RbAg2SbBr6 (space group R3, No. 146); ML-r²SCAN+rVV10; hole mass: 1.29 m_e
Ga2GeO5 (space group P6/m, No. 175); ML-DFT-HSE06; electronic permittivity: 3.01